Estimated by a model fitted to DFT

ZrO2 in P21/c, Ga migration by the vacancy mechanism, monoclinic, on O's site, paired with a vacancy of O, charge +1
functional: ML-predicted DFT (r2SCAN)
migration barrier: 2.75 eV